| crystal | space group | case | functional | remark | result |
|---|---|---|---|---|---|
| NbIr7 | #225 | neutral vacancy on the niobium sublattice (V(Nb)), under niobium-rich conditions | ML-r²SCAN | - | formation energy 4.19 eV |
| ErAu/AlGaN2(0001) Schottky junction | - | - | ML-r2SCAN with HSE06 band edges | this method failed a lab check; 4f levels left out | electron barrier 1.66 eV |